Estimated by a model fitted to DFT

compound; space group; case; method; binding energy (positive if they attract) (Al_Hf(-1) + Cr_i(+2) → Al_Hf–Cr_i(+1)) [eV]
HfO2; Pca21; Al on Hf's site next to interstitial Cr; surrogate HSE06; 1.32